Rough figures, taken from calculations and perturbed at random

approximate HSE06 gives the 1NN complex of substitutional Zr on the Hf site with Sr on the Hf sublattice in monoclinic HfO2 (P21/c) a ε(0/-1) − E_V of 1.1 eV.

approximate HSE06 gives Ti on the Si sublattice as a nearest neighbour of Mg occupying one Si site in 4H-SiC a E(-1/-2) − E_VBM of 0.78 eV.